LiCN2H3 bilayer
functional: ML-r2SCAN+rVV10
remark: this method failed a lab check
reversible work of separation per unit interface area: 0.283 J/m²

RbTlSbBrO5 [R3m]
functional: ML-r2SCAN, quasi-harmonic to first order
average linear CTE at 300 K (r2SCAN): 14.3 10⁻⁶/K

film of orthorhombic Sr2Nb2O7(010) on rhombohedral Bi2Te3(0001)
functional: ML-r2SCAN+rVV10 with HSE06 band edges
hole barrier from Sr2Nb2O7 into Bi2Te3: -2.20 eV

monoclinic Nb2TaTh2RbO12 [C2/c, #15], neutral oxygen vacancy defect, O-rich chemical potentials
functional: ML-r2SCAN meta-GGA
formation energy E_f: 5.97 eV

a-GaLaO3 gate dielectric on 4H-SiC
functional: ML-r2SCAN with hybrid band edges
remark: a learned potential made the glass; this method failed a lab check
electron barrier from 4H-SiC into GaLaO3: 0.05 eV

InAs/ZnS0.25Te0.75 on InAs(001)
functional: ML-HSE06 + SOC
remark: this method failed a lab check
hole barrier from InAs into ZnS0.25Te0.75: 0.12 eV

rhombohedral RhCu2Sr2O6 [R-3m, #166]
functional: ML-r2SCAN meta-GGA
estimated E_g: 0.00 eV

Ir(001) in contact with calcite-structured MgCO3(10−14)
functional: ML-r2SCAN+rVV10
remark: this method failed a lab check
interfacial cleavage energy: 0.69 J/m²